Machine-learning estimates, not calculations

| compound | symmetry | system | functional | remark | result |
|---|---|---|---|---|---|
| monoclinic HfO2 | P21/c | vacancy of O next to interstitial Li | ML-HSE | shallow levels aren't counted | acceptor level (−1/0) above Ev 5.16 eV |
| SiC | P63mc | Be migration by the interstitial mechanism, 4H, charge 0 | surrogate HSE | - | migration barrier 1.88 eV |
| quartz (silica) | P3_221 | Si vacancy paired with an interstitial H atom | ML-estimated HSE | - | pairing energy (V(Si)^-1 + H(i)^+1 -> (V(Si)–H(i))^0, > 0 is attractive) 3.61 eV |
| aluminum nitride | - | Ge-for-Al substitution paired with a P-for-N substitution | ML-HSE | shallow levels aren't counted | double donor level (+1/+2) below Ec 5.41 eV |
| α-alumina | - | F-for-O substitution paired with an interstitial Na atom | estimated HSE | shallow levels aren't counted | transition level (0/+2) above Ev 6.62 eV |
| gallium nitride | - | Mg-for-Ga substitution paired with a Si-for-N substitution | ML-estimated HSE | - | pairing energy (Fermi energy at the valence band edge, > 0 is attractive) 3.87 eV |
| silicon | - | substitutional Bi paired with substitutional Cl | estimated HSE | shallow levels aren't counted | donor level (0/+1) above Ev 0.73 eV |